Values estimated by a neural network

When WSSe monolayer (Se side down) supported on Ta(100) is calculated with ML-r2SCAN+rVV10 with HSE06 band edges (remark: this method failed a lab check), the electron barrier is 0.71 eV.
We ran an ML model of the study of a defect (r2SCAN+rVV10, against HSE06's band edges) on Ga at an interstitial site in rhombohedral IPb$_{2}$Sb (R-3m) (remark: further charges may be stable) and found that its defect's formation energy in mid-gap, under the growth that favours it is 1.69 eV.
We ran ML-r2SCAN meta-GGA on the (11-1) surface of NdMoBO6 (P21/c) and found that its surface energy is 0.59 J/m².
When monolayer GeSe on Ti3C2Cl2 is calculated with ML-r2SCAN+rVV10, the unrelaxed work of separation is 0.27 J/m².
We ran ML-r2SCAN+rVV10 on monolayer α-In2Se3 (tetrahedral In down) on Mo(111) and found that its unrelaxed work of separation is 4.82 J/m².
When amorphous Se$_{0.77}$Si$_{0.14}$S$_{0.09}$ is calculated with ML-r2SCAN with HSE06's shift (remark: a learned potential made the glass; this method failed a lab check), the estimated Tauc gap is 1.65 eV.
When the In$_{0.25}$Al$_{0.75}$As/In$_{0.5}$Al$_{0.1875}$Ga$_{0.3125}$As interface (substrate: GaAs(001)) is calculated with ML-HSE06 + spin-orbit coupling (remark: this method failed a lab check), the electron barrier from the first layer into the second is -0.40 eV.
When I-42d CaGeN2(100) on F-43m CdTe(100) is calculated with ML-r2SCAN+rVV10 with HSE06 band edges, the valence offset (film less substrate) is -0.77 eV.